Task: estimate the ML-r²SCAN result for CoInTc [I4mm].
Answer: solar absorptivity of the opaque material 43.1 %

Task: estimate the ML-r²SCAN result for NaPdSi [P4/nmm].
Answer: solar absorptivity of the opaque material 37.4 %